Compound & Functional & Remark & Hole barrier from the first layer into the second [eV] \\
\hline
SrZr0.75Ge0.25O3/Ba0.5Sr0.5Hf0.25Ti0.75O3 on SrHf0.25Ti0.75O3(001) & an ML model of a dielectric-dependent hybrid+SOC & this method failed a lab check & -0.55 \\
junction between SrSnO3 and Sr0.5Pb0.5Zr0.25Ti0.75O3 on LaAl0.75Sc0.25O3(001) & an ML model of a dielectric-dependent hybrid+SOC & this method failed a lab check & -1.85 \\
junction between β-(AlxGa1−x)2O3 (x = 0.25) and β-Al0.5In0.25Ga1.25O3 on β-Al0.25Ga1.75O3(001) & an ML model of a dielectric-dependent hybrid+SOC & this method failed a lab check & -0.05 \\
junction between β-AlGaO3 and β-(AlxIn1−x)2O3 (x = 0.75) on β-AlGaO3(−201) & an ML model of a dielectric-dependent hybrid+SOC & this method failed a lab check & -0.24 \\
junction between β-(InxGa1−x)2O3 (x = 0.25) and β-(AlxGa1−x)2O3 (x = 0.625) on β-Al0.75Ga1.25O3(001) & an ML model of a dielectric-dependent hybrid+SOC & this method failed a lab check & 0.43 \\
junction between PbSnxTi1−xO3 (x = 0.5) and KxAg1−xTaO3 (x = 0.5) on LaAl0.75Sc0.25O3(001) & an ML model of a dielectric-dependent hybrid+SOC & this method failed a lab check & 0.55 \\
SrZrO3/Sr0.5Pb0.5ZrO3 on SrHf0.75Sn0.25O3(001) & an ML model of a dielectric-dependent hybrid+SOC & this method failed a lab check & -1.36 \\
junction between Ba0.5Ca0.5Hf0.25Sn0.75O3 and SrSnO3 on SrTiO3(001) & an ML model of a dielectric-dependent hybrid+SOC & this method failed a lab check & 0.08 \\
junction between YxBi1−xInO3 (x = 0.5) and LaScO3 on SrTiO3(001) & an ML model of a dielectric-dependent hybrid+SOC & this method failed a lab check & 0.92 \\
junction between KxNa1−xSbO3 (x = 0.5) and CaHfO3 on PbSnO3(001) & an ML model of a dielectric-dependent hybrid+SOC & this method failed a lab check & -0.03 \\
YScO3/La0.5Bi0.5InO3 on KTa0.25Nb0.75O3(001) & an ML model of a dielectric-dependent hybrid+SOC & this method failed a lab check & -0.81 \\
junction between Ba0.5Ca0.5Zr0.25Sn0.75O3 and AgNbO3 on Ba0.5Sr0.5TiO3(001) & an ML model of a dielectric-dependent hybrid+SOC & this method failed a lab check & -1.46 \\